Task: estimate the ML-r2SCAN+D3 result for amorphous Si<sub>0.07</sub>Sb<sub>0.14</sub>Te<sub>0.54</sub>Se<sub>0.25</sub> (remark: a learned potential made the glass).
Answer: predicted bandgap energy with band tails omitted 1.06 eV

Task: estimate the ML model of the study of a defect (r2SCAN, against HSE06's band edges) result for Bi substituting for Ge (Bi<sub>Ge</sub>) in lithium metathiogermanate (Cmc2<sub>1</sub>) (remark: further charges may be stable).
Answer: mid-gap defect formation energy in the most favourable chemical-potential limit 1.46 eV

Q: What does ML-r2SCAN give for amorphous Al<sub>0.67</sub>Si<sub>0.29</sub>Y<sub>0.04</sub>O<sub>1.65</sub> (remark: a learned potential made the glass)?
A: The predicted band gap E<sub>g</sub> including band-tail states is 4.39 eV.

Q: What does ML-r2SCAN give for strontium dissolved at low concentration in face-centered tetragonal indium metal?
A: The enthalpy of solution from the pure element is -1.43 eV.

Task: estimate the ML-r2SCAN+rVV10 result for monolayer antimonene on AuAl2(111).
Answer: unrelaxed interfacial cleavage energy 0.87 J m-2

Q: What does ML-r2SCAN give for the neutral O vacancy (V<sub>O</sub>) in Hf<sub>2</sub>SbO<sub>2</sub> (I4/mmm) (at the O-rich extreme)?
A: The defect formation energy is 5.77 eV.

Q: What does ML-r2SCAN+rVV10 give for TlTaOI4 (C2/c)?
A: The effective mass of electrons is 0.78 m_0.

Task: estimate the ML-r2SCAN result for amorphous Ga<sub>0.25</sub>Ge<sub>0.12</sub>As<sub>0.23</sub>S<sub>0.4</sub> (remark: a learned potential made the glass).
Answer: static dielectric constant 13.0

Q: What does ML-r2SCAN give for the neutral H vacancy (V<sub>H</sub>) in Na<sub>2</sub>LiRhH<sub>6</sub> (P-3m1) (at the H-rich extreme)?
A: The defect formation energy is 1.49 eV.

Q: What does ML-r2SCAN give for Sr<sub>6</sub>Ru<sub>9</sub>Pb<sub>2</sub>O<sub>33</sub> (P1)?
A: The ion-clamped dielectric constant (r²SCAN) is 7.57.

Task: estimate the ML-r2SCAN+rVV10 with HSE06 band edges result for AlF<sub>3</sub>(0001) (R-3c) covered by Hf(0001) (P6<sub>3</sub>/mmc) (remark: this method failed a lab check).
Answer: electron Schottky barrier 2.91 eV

Q: What does ML-r2SCAN+U and HSE06 give for AuSbOSe (P2<sub>1</sub>)?
A: The static dielectric constant κ is 10.7.

Task: estimate the ML-r2SCAN result for HfPtPb (F-43m).
Answer: isotopically pure average lattice thermal conductivity at 300 K (r2SCAN, BTE) 12.4 W m⁻¹ K⁻¹

Task: estimate the ML model of a dielectric-dependent hybrid + spin-orbit coupling result for the Ba<sub>x</sub>Pb<sub>1−x</sub>TiO<sub>3</sub> (x = 0.5)/NaNbO<sub>3</sub> interface on SrSnO<sub>3</sub>(001) (remark: this method failed a lab check).
Answer: conduction band discontinuity ΔE<sub>c</sub> (positive if higher in the second layer) -0.12 eV

Task: estimate the ML model of a learned potential result for amorphous Si63Sr32La5 oxide.
Answer: density ρ 3.28 g/cm^3

Q: What does ML-r2SCAN give for Fe9Co2Ce (No. 97)?
A: The ħω_p is 3.22 eV.

Task: estimate the ML-HSE06 result for Np12Ni4Au5O35 (P-1).
Answer: predicted band gap 1.73 eV

Q: What does ML-r2SCAN+rVV10 give for GeNb2S4 (C2/m)?
A: The formation enthalpy is -0.99 eV/atom.

Task: estimate the ML-RPBE result for a (11-20)-oriented Y<sub>6</sub>AlTe<sub>2</sub> surface (P-62m).
Answer: E<sub>ads</sub>(N) from RPBE -2.83 eV

Q: What does ML-r2SCAN give for a Ni<sub>3</sub>Sb/InAlAs<sub>2</sub>(001) Schottky contact?
A: The interfacial energy is 0.72 J m-2.

Q: What does ML-r2SCAN give for neodymium(III) iodate (P-1)?
A: The high-frequency dielectric constant is 3.76.

Q: What does ML-r2SCAN+rVV10 give for ordered GeTe<sub>0.5</sub>Se<sub>1.5</sub> (Cmm2)?
A: The compression modulus is 22.6 GPa.

Q: What does ML-r2SCAN+rVV10 give for YSi<sub>2</sub>(001) (I4<sub>1</sub>/amd)/TiO<sub>2</sub>(100) (P4<sub>2</sub>/mnm) (remark: this method failed a lab check)?
A: The work per unit area to separate the interface into two free surfaces is 1.00 J m-2.

Task: estimate the ML-r2SCAN+rVV10 and HSE06 result for copper(II) tetracyanonickelate (Cmcm).
Answer: high-frequency dielectric constant 3.02